Machine-learning estimates, not calculations

We ran estimated HSE06 on the Ca_Al-Sr_Al complex in θ-Al2O3 and found that its binding energy (positive if they attract) (Ca_Al(0) + Sr_Al(+1) → Ca_Al–Sr_Al(+1)) is 0.79 eV.
When the nearest-neighbour pair of substitutional Si on the Zr site and a single Ni interstitial in monoclinic ZrO2 is calculated with ML-predicted HSE06, the reaction energy gain for Si_Zr(0) + Ni_i(+1) → Si_Zr–Ni_i(+1) is 1.11 eV.
When one Sc atom in place of a host C atom adjacent to a vacant C site in 4H-SiC (P63mc) is calculated with surrogate HSE06, the binding energy (positive if they attract) (Sc_C(-1) + v_C(+1) → Sc_C–v_C(0)) is 2.62 eV.
We ran estimated HSE06 on C replacing a B atom paired with Sn in place of one B atom in BN (F-43m) and found that its binding energy (positive if they attract) (C_B(-1) + Sn_B(+1) → C_B–Sn_B(0)) is 1.96 eV.